Machine-learning estimates, not calculations

orthorhombic TiB(001)/cubic CoO(100) interface / ML-estimated r2SCAN+rVV10 (remark: this method failed a lab check: work of separation) / ideal work of separation: 2.9 J/m²
P-421c Pd4S(001) on Fm-3m BaTe(100) / ML-estimated r2SCAN+rVV10 (remark: this method failed a lab check: work of separation) / ideal work of separation: 1.8 J/m²
Ti(0001) on CaF2(110) (fluorite structure) / ML-estimated r2SCAN+rVV10 (remark: this method failed a lab check: a work of adhesion's change between two substrates) / ideal work of separation: 1 J/m²
Pm-3m NbRh3(111) on P41212 Ti5Si4(001) / ML-estimated r2SCAN+rVV10 / ideal work of separation: 4.3 J/m²
P63/mmc Hf2S(0001) on Pnma LaYO3(100) / ML-estimated r2SCAN+rVV10 (remark: this method failed a lab check: work of separation) / ideal work of separation: 2.3 J/m²
tetragonal W5Si3(101)/tetragonal ZnF2(101) interface / ML-estimated r2SCAN+rVV10 (remark: this method failed a lab check: work of separation) / ideal work of separation: 1.5 J/m²
hexagonal CuS(0001)/cubic ZnS(110) interface / ML-estimated r2SCAN+rVV10 (remark: this method failed a lab check: work of separation) / ideal work of separation: 0.6 J/m²
hexagonal MoC(10-10)/orthorhombic V3B4(110) interface / ML-estimated r2SCAN+rVV10 / ideal work of separation: 4.7 J/m²